Surrogate-model predictions

Q: What does ML-estimated HSE06 give for Sc at a Ga site next to Si in place of one Zn atom in InGaZnO4 (space group P2/m) (an ordered alloy)?
A: The binding energy (Fermi level at mid-gap) is 0.1 eV.

Task: estimate the estimated r2SCAN result for As migration by the interstitial mechanism in ZrO2 (space group P42/nmc) (tetragonal, charge +3).
Answer: migration barrier 1.91 eV

Q: What does surrogate HSE06 give for Se on O's site next to Ti on In's site in c-In2O3?
A: The binding energy (positive if they attract) (Se_O(+2) + Ti_In(+1) → Se_O–Ti_In(+3)) is -0.29 eV.

Task: estimate the estimated r2SCAN result for Si atom at an interstitial site, q = +2 in LaAlO3 (space group R-3c) (rhombohedral).
Answer: migration barrier 1.64 eV

Task: estimate the ML-HSE06 result for Mg occupying one Sn site immediately neighbouring P substituting for O in rutile SnO2 (space group P42/mnm) (remark: shallow levels aren't counted).
Answer: +5/+3 level relative to the VBM 1.23 eV

Q: What does estimated r2SCAN give for Se_Ge–V_Ge pair with charge +1 in Ge (space group Fd-3m) (diamond-cubic)?
A: The activation energy for migration is 1.41 eV.

Q: What does ML-estimated HSE06 give for Ga on Si's site next to In on Si's site in 4H-SiC (remark: shallow levels aren't counted)?
A: The charge transition level (0/-1) below the conduction band minimum is 2.77 eV.

Task: estimate the ML-predicted HSE06 result for a complex of Fe at a Ga site and a missing As atom in zinc-blende GaAs.
Answer: binding energy (Fermi level at mid-gap) 0.93 eV

Q: What does ML-predicted HSE06 give for a nearest-neighbor pair of Zr on the Cu site and a N atom occupying an O site in Cu2O (space group Pn-3m) (remark: shallow levels aren't counted)?
A: The E(+1/0) − E_VBM is 0.13 eV.

Task: estimate the ML-HSE06 result for a complex of substitutional iron on the hafnium sublattice and silicon at a hafnium site in m-HfO2.
Answer: energy released by the reaction Fe_Hf(0) + Si_Hf(0) → Fe_Hf–Si_Hf(0) 0.38 eV

Task: estimate the ML-r2SCAN result for Ga_i with charge +3 in rhombohedral LiTaO3.
Answer: long-range migration barrier 1.95 eV

Q: What does estimated HSE06 give for the 1NN complex of the Si-on-In substitution with the K_i defect in In0.5Ga0.5As, with In and Ga in alternate (001) planes (the real alloy is mostly random)?
A: The binding energy associated with Si_In(+1) + K_i(+1) → Si_In–K_i(+2) is -0.34 eV.

Task: estimate the ML-estimated HSE06 result for Be substituting for Si paired with Ba at a site normally held by Si at nearest-neighbour distance in alpha-quartz SiO2 (space group P3221) (remark: shallow levels aren't counted).
Answer: ε(0/-1) above the valence band maximum 2.79 eV

Task: estimate the estimated HSE06 result for K on Ge's site next to Mg on Ge's site in quartz-type GeO2.
Answer: neutral-state association energy 1.56 eV

Task: estimate the ML-estimated HSE06 result for substitutional B on the Si sublattice next to Be substituting for Zr in zircon, ZrSiO4.
Answer: binding energy (positive if they attract) (B_Si(+1) + Be_Zr(+1) → B_Si–Be_Zr(+2)) 1.01 eV

Q: What does surrogate HSE06 give for the first-neighbour pair formed by the Li interstitial and C occupying one Al site in sapphire (Al2O3)?
A: The binding energy at E_F = the conduction band's bottom is 4.29 eV.

Task: estimate the surrogate r2SCAN result for interstitially diffusing Ni [+2] in Si (diamond-cubic).
Answer: migration energy 0.53 eV

Q: What does ML-HSE06 give for the Mn_i-Na_i complex in HfZrO4 (space group Pc) (an ordered alloy) (remark: shallow levels aren't counted)?
A: The E(0/-2) − E_VBM is 5.28 eV.

Task: estimate the estimated HSE06 result for a Bi_C substitution paired with Sn on the C site in C (space group Fd-3m).
Answer: binding energy associated with Bi_C(0) + Sn_C(0) → Bi_C–Sn_C(0) -1.32 eV

Task: estimate the ML-predicted HSE06 result for the In_Ga-Si_N pair in wurtzite GaN (remark: shallow levels aren't counted).
Answer: ε(+5/+3) referenced to the valence band edge 0.17 eV

Task: estimate the surrogate HSE06 result for a missing B atom next to an extra, interstitial N atom in bulk hexagonal BN (remark: shallow levels aren't counted).
Answer: transition level above valence band (-1/-2) 4.08 eV

Task: estimate the estimated r2SCAN result for the F interstitial in Nb (bcc).
Answer: hopping barrier for long-range diffusion 0.77 eV

Q: What does estimated HSE06 give for the B interstitial [-1] in GaSb (zinc-blende)?
A: The rate-limiting migration barrier is 0.81 eV.

Q: What does ML-estimated HSE06 give for a nearest-neighbor pair of Ti in place of one Mg atom and Al at a Mg site in rock-salt MgO (remark: shallow levels aren't counted)?
A: The (+2/+1) level measured from the valence band maximum is 4.51 eV.